Estimated by a model fitted to DFT

crystal; space group; case; functional; remark; (0/+1) charge transition level above the VBM [eV]
monoclinic HfO2; P21/c; Ba on Hf's site next to interstitial vanadium (V, which isn't a vacancy); surrogate HSE06; shallow levels aren't counted; 3.05